Output of a DFT surrogate for known or invented materials

## Ba16O15Se [Im-3m, no. 229]
ML-revTPSS results
predicted energy band gap: 1.86 eV

## Hg6Hf2O7 [C2/m, no. 12]
ML-DFT (r2SCAN) results
bulk modulus K: 72 GPa

## HfNb5AlSn [Pmm2, no. 25]
ML-DFT (r2SCAN) results
predicted energy band gap: 0.00 eV

## Na2Ca2Sn2Te5 [P-3m1, no. 164], selenium interstitial (Se_i)
an ML model of the study of a defect (r2SCAN+rVV10, against HSE06's band edges) results
remark: further charges may be stable
E_form (mid-gap Fermi level, growth conditions favoring the defect): 1.68 eV

## PdCuGe3 [I4mm, no. 107]
ML-DFT (r2SCAN) results
electron-phonon resistivity at 300 K: 18.4 micro-ohm cm

## WSe2 monolayer/Mo(111)
ML-r2SCAN+rVV10 results
rigid work of separation: 1.30 J m⁻²

## BaZn4Ga2 [I4/mcm, no. 140]
ML-DFT (PBEsol) results
rigidity modulus: 31.4 GPa

## BaSn2Cl6 [C2/m, no. 12]
ML-r2SCAN+rVV10 results
effective mass of electrons: 0.75 mₑ

## LaY on amorphous ZrO2
ML-DFT (r2SCAN) results
remark: a learned potential made the glass; this method failed a lab check
EWF: 3.60 eV

## CaSiS3(001) surface [Pnma, no. 62], from the bulk band edges
ML-hybrid DFT (HSE06) results
IP: 6.84 eV

## elemental tin (Sn) [I41/amd, no. 141], dilute Fe dopant
ML-DFT (r2SCAN) results
enthalpy of dissolution of the solute from its elemental form: 1.41 eV

## Au2Ga on ZnS(001)
ML-DFT (r2SCAN) results
interfacial energy: 0.53 J m⁻²

## amorphous (ZnO)0.72(SiO2)0.16(GeO2)0.12
ML-r2SCAN+rVV10 results
remark: a learned potential made the glass
modulus of elasticity: 84 GPa

## Y4Ta4Ga2Te11 [Cmmm, no. 65]
ML-r2SCAN+rVV10 results
plasma frequency ωp: 1.37 eV

## amorphous (SiO2)0.773(B2O3)0.202(P2O5)0.025
ML-DFT (r2SCAN) results
remark: a learned potential made the glass
dielectric constant κ (static): 3.68

## amorphous Fe68Zr32 (at.%)
ML-DFT (r2SCAN) results
remark: a learned potential made the glass; the modulus is about 15% above a fully relaxed glass's
modulus of elasticity: 106 GPa